Estimates, from a fitted model

# ML-estimated second-order elastic constant C12 [GPa]; ML-estimated formation enthalpy [eV/atom]
MnZr$_{3}$Li$_{6}$F$_{20}$: 41.9 -3.62
ZnN$_{2}$O$_{6}$: 26.1 -0.63
FeH$_{3}$: 54 0.08
FeOH: 78 -1.02
Ba$_{0.98}$Mn$_{0.02}$O$_{2}$H$_{2}$: 30.6 -1.94
Cu$_{0.9977}$Si$_{0.0023}$: 125 -0.01
Mn$_{0.95}$Ag$_{0.05}$: 65 -0.02
V$_{3}$Ta$_{4}$: 137 -0.04
CuMgC$_{2}$O$_{6}$: 84 -1.79
Ca0.05H2O2Pb0.95: 19.5 -1.06
NdMn: 24.4 -0.04
Zr0.94Nb0.06C0.94: 103 -1.06
Sn$_{5}$B$_{2}$Rh$_{6}$Au: 114 -0.43
Ga$_{2}$Zn$_{3}$Te$_{6}$: 28.0 -0.51
Ba4Bi3F17: 29.8 -3.27
CuH$_{2}$S$_{2}$: 28.8 -0.22
Ga$_{13}$N$_{2}$: 42.8 -0.07
GePd$_{3}$ (space group Pm-3m): 145 -0.48
Ca$_{5}$Mn$_{4}$: 13.7 0.02
FeLa$_{2}$Ca$_{2}$Te$_{2}$O$_{12}$ (space group R-3): 95 -2.56
Ti1.25Ni0.75: 108 -0.32
CW$_{2}$O$_{8}$: 58 -1.95
Nb$_{0.8427}$Ta$_{0.0733}$B$_{2}$: 116 -0.72
LuRh2B2C: 184 -0.59